Values estimated by a neural network for possibly hypothetical materials (not first-principles results)

formula	space group	theory	bulk modulus [GPa]
MnNi3Pt3Rh9	Pm-3m	ML-r2SCAN+rVV10	248
In2W(O2)4	P21/c	ML-r2SCAN+rVV10	90
Sr7EuCo8O16	Pm	ML-r2SCAN	109
SrNb3O8	Amm2	ML-r2SCAN+U	177